Estimated by a model fitted to DFT

At the estimated r2SCAN+rVV10 level, the PdCoO2(0001)/tantalum monoboride (111) interface shows an ideal work of separation (W_sep) of 5.3 J m-2.

According to estimated r2SCAN+rVV10, Fdd2 Y3Ge5(011) on Pm-3m CoAl(100) has an ideal work of separation (W_sep) of 4.5 J m-2.

At the estimated r2SCAN+rVV10 level, the lanthanum monotelluride (100)/Zr3GeO8(001) interface (remark: this method failed a lab check: work of separation) shows an ideal work of separation (W_sep) of 1.63 J m-2.

At the estimated r2SCAN+rVV10 level, Rh(111) on YSi(010) (CrB structure) (remark: this method has passed no lab check, and failed one on pairs that react) shows a separation work of 3.48 J m-2.

According to estimated r2SCAN+rVV10, the copper selenophosphate (010)/praseodymium bromide (10-10) interface has an ideal work of separation (W_sep) of 0.22 J m-2.

According to estimated r2SCAN+rVV10, the hexagonal gallium nitride (10-10)/cadmium chloride (0001) interface has an ideal work of separation (W_sep) of 0.31 J m-2.

At the estimated r2SCAN+rVV10 level, the KPrO2(0001)/Ag2BaGeS4(110) interface shows an ideal work of separation (W_sep) of 0.69 J m-2.

At the estimated r2SCAN+rVV10 level, P42/mnm MoO2(100) on Pm-3m NdZn(100) shows an ideal work of separation (W_sep) of 2.66 J m-2.

At the estimated r2SCAN+rVV10 level, the Pt2Si3(10-10)/SrPd2(100) interface shows an ideal work of separation (W_sep) of 2.63 J m-2.

According to estimated r2SCAN+rVV10, the PtSb(10-10)/Cu3Sn(021) interface has an ideal work of separation (W_sep) of 1.75 J m-2.

At the estimated r2SCAN+rVV10 level, the VTc(111)/dimolybdenum nitride (001) interface shows an ideal work of separation (W_sep) of 4.21 J m-2.

At the estimated r2SCAN+rVV10 level, P63/mmc Dy(10-11) on I4/mcm W2B(101) shows an ideal work of separation (W_sep) of 3.8 J m-2.

According to estimated r2SCAN+rVV10, the CoGa(110)/yttrium phosphide (100) interface has an ideal work of separation (W_sep) of 1.69 J m-2.

According to estimated r2SCAN+rVV10, the BaPd(010)/CuAu(110) interface has an ideal work of separation (W_sep) of 1.57 J m-2.

At the estimated r2SCAN+rVV10 level, the LaRu2(100)/LaPt2(100) interface shows an ideal work of separation (W_sep) of 3.75 J m-2.

According to estimated r2SCAN+rVV10, the Pd7Se4(100)/zirconium dodecaboride (100) interface has an ideal work of separation (W_sep) of 3.13 J m-2.